Estimated by a model fitted to DFT

compound & method & remark & work of separation W_sep [J/m2] \\
\hline
V (100) [Im-3m] grown on Cr2AlC (10-10) [P63/mmc] & surrogate r2SCAN+rVV10 & - & 3.66 \\
TaTe4 (100) [P4/mcc] grown on Mo5Si3 (110) [I4/mcm] & surrogate r2SCAN+rVV10 & - & 2.19 \\
ErMg (110) [Pm-3m] grown on GdTaO4 (010) [P2/c] & surrogate r2SCAN+rVV10 & this method failed a lab check: work of separation & 1.53 \\
Ge2Sb2Te5 (0001) [P-3m1] grown on GdScO3 (110) [Pnma] & surrogate r2SCAN+rVV10 & - & 0.36 \\
Co2FeAl (111) [Fm-3m] grown on Ti2Se (010) [Pnnm] & surrogate r2SCAN+rVV10 & - & 4.07 \\
P63/mmc WS2(0001) on Pbca ZnAs(010) & surrogate r2SCAN+rVV10 & - & 0.28 \\
VB (010) [Cmcm] grown on ZrSi2 (010) [Cmcm] & surrogate r2SCAN+rVV10 & - & 4.85 \\
CaF2 (111) [Fm-3m] grown on Na2HgO2 (001) [I4/mmm] & surrogate r2SCAN+rVV10 & - & 0.41 \\
R-3m RbLuSe2(0001) on R-3m Bi2Se3(0001) & surrogate r2SCAN+rVV10 & - & 0.32 \\
HoTl (110) [Pm-3m] grown on BaO (100) [Fm-3m] & surrogate r2SCAN+rVV10 & this method failed a lab check: work of separation & 1.01 \\
VN (100) [Fm-3m] grown on TlBr (100) [Pm-3m] & surrogate r2SCAN+rVV10 & this method failed a lab check: work of separation & 0.36 \\
HoTl (111) [Pm-3m] grown on InS (010) [Pnnm] & surrogate r2SCAN+rVV10 & this method failed a lab check: work of separation & 2.21 \\